Compound  Space group  System  Method  Remark  Result
ZrTe (11$\bar{2}$0)/ScAl$_3$N$_4$ (010) [wurtzite (11-20)] stack  -  -  ML-r2SCAN+rVV10 with HSE06 band edges  this method failed a lab check  electron barrier 1.87 eV
Ba$_2$Mg$_3$Zn$_4$  Cmce  -  ML-DFT (r2SCAN)  -  plasma frequency 3.01 eV
P-6m2 WC(11-20) on Cmcm InPO4(011)  -  -  ML-r2SCAN+rVV10  this method failed a lab check  work of separation 2.05 J/m²
Sr$_2$B$_5$O$_9$Cl  Pnn2  -  ML-DFT (r2SCAN)  -  hole mass 9.3 m_e
Zn$_2$CrIr$_5$P$_2$ (110) surface  P4/mbm  -  ML-DFT (r2SCAN)  -  work function 4.70 eV
a-As-Se-S (43 at.% Se and 11 at.% S, balance As)  -  -  ML-hybrid DFT (HSE06)  a learned potential made the glass  estimated gap without tail states 2.20 eV
amorphous SiO$_2$/HfO$_2$ gate stack with 75% Li–25% Eu oxide dipole layer  -  -  ML-DFT (r2SCAN)  a learned potential made the glass; this method failed a lab check; the HfO2 is largely crystalline  threshold shift -0.770 V
a-Te-Se-Al-Ga (22 at.% Se, 17 at.% Al and 6 at.% Ga, balance Te)  -  -  ML-r2SCAN+D3  a learned potential made the glass  formation energy -0.26 eV/atom
Gd$_3$WO$_6$(BO$_3$)  P6$_3$  at 300 K  ML-DFT (r2SCAN)  -  isotopically pure lattice thermal conductivity 2.66 W/(m K)
Yb$_2$ZrO$_5$ (110) surface  Pnma  -  ML-DFT (r2SCAN)  -  surface energy 1.19 J/m²
Cu$_2$SnBaS$_4$  Pmn2$_1$  substitutional Pd impurity at the Sn site  ML-r2SCAN with HSE06 band edges  further charges may be stable  transition level above valence band (+1/0) 0.31 eV
Pa (110)/Ba$_2$Bi$_2$O$_5$ (10$\bar{1}$) stack  -  -  ML-r2SCAN+rVV10 with HSE06 band edges  this method failed a lab check  electron barrier 0.10 eV